{"formula": "Rb3LaP2S8", "sg": "P21, No. 4", "xc": "ML-r2SCAN+rVV10", "minimum lattice thermal conductivity [W/(m K)]": 0.419}